La₂NiMgZn (P2₁/m, no. 11), (10-1) facet | ML-DFT-r2SCAN | WF 2.84 eV
Rh₂NiSb (Pmmn, no. 59), (132) facet | ML-DFT-r2SCAN | WF 4.70 eV
NbAs₂S (P-1, no. 2), (101) facet | ML-DFT-r2SCAN | WF 4.83 eV
YHf2Pd9 (P4/mmm), (111) surface | ML-DFT-r2SCAN | WF 4.28 eV
Zr₂P (Pnma, no. 62), (112) facet | ML-DFT-r2SCAN | WF 3.61 eV
LaCoSb (Pnma, no. 62), (100) facet | ML-DFT-r2SCAN | WF 2.21 eV
ScNbFe₂ (F-43m, no. 216), (110) facet | ML-DFT-r2SCAN | WF 4.02 eV
La₂YS₃ (I4/mmm, no. 139), (001) facet | ML-DFT-r2SCAN | WF 1.96 eV